Predictions of a model fitted to DFT for real and hypothetical materials:

Crystal & Symmetry & Case & Method & Remark & Result \\
\hline
CoAlF5 & Immm & (100) surface & ML-DFT-r2SCAN & - & surface energy 0.69 J/m2 \\
In$_{5}$O$_{14}$Sc$_{3}$Sn & P321 & - & ML-DFT-r2SCAN & without LO-TO splitting & top optical phonon 675 cm-1 \\
Ba$_{2}$GeHg$_{2}$P$_{10}$Si$_{5}$ & P2$_{1}$/c & - & ML-r²SCANh & - & electronic permittivity 9.6 \\
PbTe$_{4}$Y$_{3}$ & Cmmm & Pb–Y antisite pair, charge: 0 & ML-r²SCAN+rVV10 & - & energy to exchange two nearby atoms 0.37 eV \\
GeSc$_{3}$TiZn$_{3}$ & Pm$\bar{3}$ & - & ML-DFT-r2SCAN & - & estimated band gap 0.00 eV \\
amorphous Ga–Si–Te–Se (5 at.% Ga, 7 at.% Si, 67 at.% Te and 21 at.% Se) & - & - & ML-r²SCAN+D3 & a learned potential made the glass & formation energy -0.02 eV/atom \\
Ge$_{4}$Li$_{2}$SbTe$_{8}$Y & P$\bar{1}$ & (101) surface & ML-DFT-r2SCAN & - & surface energy 0.25 J/m2 \\
AsBO$_{4}$ & Cc & (22$\bar{3}$) surface & ML-DFT-r2SCAN & - & surface energy 0.78 J/m2 \\
Al$_{3}$Ba$_{7}$Cr$_{3}$In$_{2}$P$_{5}$ & R3m & - & ML-DFT-r2SCAN & - & plasma frequency 1.59 eV \\
O$_{12}$OsPdSr$_{8}$ & P$\bar{1}$ & - & ML-DFT-r2SCAN & - & mean linear thermal expansion at 300 K 11.0 ppm/K \\
Cs3Ra2PaO6 & C2/m & - & ML-DFT-HSE06 & - & estimated band gap 3.79 eV \\
Cu alloyed with Te (T = 800 K) & - & - & ML-DFT-r2SCAN & - & free energy of segregation to grain boundaries -0.92 eV \\